Machine-learning estimates, not calculations

At the ML-predicted HSE level, a complex of the O self-interstitial and Mg at the Hf position in baddeleyite-type hafnia shows a complex binding energy (energy cost of separating the pair) for Fermi energy at the conduction band edge of -0.52 eV.